Machine-learning estimates, not calculations

With surrogate r²SCAN+rVV10, we obtain for P-31c Ti<sub>6</sub>O(10-10) on a Cmcm FeAl<sub>6</sub>(111) substrate a work of separation of 3.8 J m-2.
With surrogate r²SCAN+rVV10, we obtain for Cmce Bi<sub>2</sub>TeO<sub>6</sub>(010) on a C2/c bismuth dioxide (100) substrate a work of separation of 1 J m-2.